# Surrogate-model predictions for known or invented materials (not simulated directly)

- YTi3N5 [Pbam]: ML-r2SCAN electronic permittivity by r2SCAN 12.3
- ZrSeS2 [P21/m]: ML-r2SCAN electronic permittivity by r2SCAN 7.96